Learned estimates of DFT results for known or invented materials:

At the ML-DFT-r2SCAN level, the (22-3) face of Sr5Si2N6 (C2/m) (from the bulk band edges) shows an ionization potential (IP) of 2.07 eV.
According to ML-DFT-r2SCAN, the (110) face of HgGeF6 (P42/m) (from the bulk band edges) has an ionization potential (IP) of 9.99 eV.
According to ML-DFT-r2SCAN, the (001) face of Sr4Al6MoO16 (I-4m2) (from the bulk band edges) has an ionization potential (IP) of 5.40 eV.
According to ML-DFT-HSE06, the (100) face of SrYMn2SeS4 (Imm2) (from the bulk band edges) has an ionization potential (IP) of 5.52 eV.
According to ML-DFT-HSE06, the (001) face of ZnGeP2 (I-42d) (from the bulk band edges) has an ionization potential (IP) of 5.76 eV.
According to ML-DFT-r2SCAN, the (001) face of YNb3O6 (P1) (from the bulk band edges) has an ionization potential (IP) of 2.83 eV.
According to ML-r2SCAN+rVV10, the (0001) surface of CsSrBr3 (R3m) (from the bulk band edges) has an ionization potential (IP) of 6.85 eV.
According to ML-DFT-r2SCAN, the (100) face of defect chalcopyrite ZnIn2Se4 (from the bulk band edges) has an ionization potential (IP) of 6.62 eV.
At the ML-DFT-r2SCAN level, the (10-10) face of Ag2GaAlO4 (P-3m1) (from the bulk band edges) shows an ionization potential (IP) of 5.79 eV.
According to ML-DFT-HSE06, the (010) surface of MgCd3O4 (Pmn21) (from the bulk band edges) has an ionization potential (IP) of 6.68 eV.
According to ML-DFT-HSE06, the (001) face of MgWSe4 (P2/c) (from the bulk band edges) has an ionization potential (IP) of 5.96 eV.
According to ML-DFT-HSE06, the (010) face of NiPdGe2O6 (C2/c) (from the bulk band edges) has an ionization potential (IP) of 7.05 eV.